crystal & method & remark & separation work [J m-2] \\
\hline
tetragonal SnO₂(110) with a hexagonal Hf₅Al₃N(101̄0) overlayer & ML-r2SCAN+rVV10 & this method failed a lab check & 3.20 \\